Values estimated by a neural network for possibly hypothetical materials (not simulated directly)

ML-r2SCAN+rVV10 run on Sr₂LiAsI₂ (R3), neutral I vacancy, I-rich finished: E_f = 3.95 eV